Estimates for ideal, clean interfaces

1. film of TaB2(10-11) [P6/mmm] on TiO(201) [C2/m]: surrogate r²SCAN+rVV10 W_sep 2.54 J/m2
2. film of PbS(110) [Fm-3m] on La2O2Te(103) [I4/mmm]: surrogate r²SCAN+rVV10 W_sep 0.64 J/m2
3. Fd-3m TiW(111) [bcc (111)] on P4/mmm TaRu(101): surrogate r²SCAN+rVV10 W_sep 4.35 J/m2
4. film of KTaO3(110) [Pm-3m] on RbCl(110) [Fm-3m]: surrogate r²SCAN+rVV10 W_sep 0.5 J/m2
5. tugarinovite-type MoO2(−101)–Nb(110) interface: surrogate r²SCAN+rVV10 (remark: this method has passed no lab check, and failed one on pairs that react) W_sep 3.35 J/m2
6. film of ScPt(110) [Pm-3m] on Mg(0001) [P63/mmc]: surrogate r²SCAN+rVV10 W_sep 1.86 J/m2
7. film of Nb(100) [Im-3m] on TeO2(101) [P41212]: surrogate r²SCAN+rVV10 (remark: this method failed a lab check: work of separation) W_sep 3.59 J/m2
8. C40-type TaSi2(10−11)–Au(001) interface: surrogate r²SCAN+rVV10 (remark: this method has passed no lab check, and failed one on pairs that react) W_sep 2.86 J/m2
9. Pm-3m NbRh3(111) on R-3c RhF3(01-12): surrogate r²SCAN+rVV10 (remark: this method failed a lab check: work of separation) W_sep 2.13 J/m2
10. film of PbTi3O7(100) [P21/m] on CrSi2(10-10) [P6222]: surrogate r²SCAN+rVV10 W_sep 1.63 J/m2
11. film of Ni3Se2(10-11) [R32] on IrP3(100) [Im-3]: surrogate r²SCAN+rVV10 (remark: this method failed a lab check: work of separation) W_sep 1.52 J/m2
12. I4/mmm VNi3(101) on I4/mmm Bi2O2Se(112): surrogate r²SCAN+rVV10 (remark: this method failed a lab check: work of separation) W_sep 3.13 J/m2